Surrogate-model predictions

thorium monophosphide (100) grown on BaAg5(0001); ML-r2SCAN+rVV10; work of separation: 1.5 J/m²